# Approximate values from a learned model for materials that may not exist (not first-principles results)

BaZnP2O7 in P-1, Li on Zn's site | ML-DFT-HSE06 (remark: further charges may be stable) | acceptor ionization energy (0/−) 0.76 eV
Cu2WS4 in I-42m, Nb on W's site | ML-DD-RSH-CAM (remark: further charges may be stable) | acceptor ionization energy (0/−) 0.87 eV
orthorhombic MgGeN2 in Pna2_1, #33, substitutional Li on the Mg site (Li_Mg) | ML-DFT-HSE06 (remark: further charges may be stable) | acceptor ionization energy (0/−) 0.79 eV
monoclinic Bi2GeTe4 in C2/m, #12, substitutional Sn on the Bi site (Sn_Bi) | ML-r2SCAN+rVV10 with HSE06 band edges (remark: further charges may be stable) | acceptor ionization energy (0/−) 0.00 eV
trigonal Ga4V2O9 in P-3c1, #165, substitutional Si on the vanadium site (Si_V) | ML-DD-RSH-CAM (remark: further charges may be stable) | acceptor ionization energy (0/−) 3.27 eV
monoclinic Re2SeS3 in Pm, #6, substitutional Cl on the Se site (Cl_Se) | ML-DFT-HSE06 (remark: further charges may be stable) | acceptor ionization energy (0/−) 1.37 eV
orthorhombic SrCa3Ge2 in Pmc2_1, #26, substitutional Li on the Ca site (Li_Ca) | ML-r2SCAN with HSE06 band edges (remark: further charges may be stable) | acceptor ionization energy (0/−) 0.00 eV
CaCu2O4 in I41/a, N on O's site | ML-r2SCAN with HSE06 band edges (remark: further charges may be stable) | acceptor ionization energy (0/−) 2.12 eV
hexagonal SiSCN in P6_3mc, #186, interstitial N (N_i) | ML-DFT-HSE06 (remark: further charges may be stable) | acceptor ionization energy (0/−) 1.45 eV
tetragonal Ca2GeSiN4 in I-4, #82, substitutional Ta on the Ca site (Ta_Ca) | ML-r2SCAN with HSE06 band edges (remark: further charges may be stable) | acceptor ionization energy (0/−) 3.87 eV
Mg2Cd2Te3Se in C2, N on Se's site | ML-r2SCAN+rVV10 with HSE06 band edges (remark: further charges may be stable) | acceptor ionization energy (0/−) 0.20 eV
CaZnS2 in P-4m2, S vacancy | ML-DD-RSH-CAM (remark: further charges may be stable) | acceptor ionization energy (0/−) 3.89 eV
Ba4Nb2TeO12 in R3m, Cs on Ba's site | ML-r2SCAN with HSE06 band edges (remark: further charges may be stable) | acceptor ionization energy (0/−) 0.90 eV
triclinic K2Zn(H2P2O7)2·2H2O in P-1, #2, substitutional Cl on the O site (Cl_O) | ML-r2SCAN with HSE06 band edges (remark: further charges may be stable) | acceptor ionization energy (0/−) 4.33 eV
orthorhombic CaNb2O4 in Pbcm, #57, substitutional Br on the O site (Br_O) | ML-r2SCAN with HSE06 band edges (remark: further charges may be stable) | acceptor ionization energy (0/−) 1.08 eV
C in Fd-3m, As on C's site | ML-DFT-HSE06 (remark: further charges may be stable) | acceptor ionization energy (0/−) 4.45 eV
tetragonal AgCuZnSnSe4 in I-4, #82, substitutional N on the Se site (N_Se) | ML-r2SCAN+rVV10 with HSE06 band edges (remark: further charges may be stable) | acceptor ionization energy (0/−) 0.07 eV
cubic HfSiO4 in F-43m, #216, substitutional C on the O site (C_O) | ML-DFT-HSE06 (remark: further charges may be stable) | acceptor ionization energy (0/−) 4.41 eV
melilite-type Ba2MgSi2O7, substitutional Li on the Mg site (Li_Mg) | ML-r2SCAN with HSE06 band edges (remark: further charges may be stable) | acceptor ionization energy (0/−) 1.78 eV
Zr(TeO3)2 in P21/c, Fe on Zr's site | ML-r2SCAN with HSE06 band edges (remark: further charges may be stable) | acceptor ionization energy (0/−) 1.40 eV
trigonal BaNbSbO6 in P-31c, #163, substitutional K on the Ba site (K_Ba) | ML-r2SCAN with HSE06 band edges (remark: further charges may be stable) | acceptor ionization energy (0/−) 0.91 eV
orthorhombic TaNb7O20 in Immm, #71, substitutional N on the O site (N_O) | ML-DFT-HSE06 (remark: further charges may be stable) | acceptor ionization energy (0/−) 1.30 eV
monoclinic Cu3In2GaSe6 in C2, #5, substitutional Mn on the Ga site (Mn_Ga) | ML-DFT-HSE06 (remark: further charges may be stable) | acceptor ionization energy (0/−) 0.14 eV
orthorhombic BaSi6ON8 in Imm2, #44, substitutional K on the Ba site (K_Ba) | ML-DFT-HSE06 (remark: further charges may be stable) | acceptor ionization energy (0/−) 0.67 eV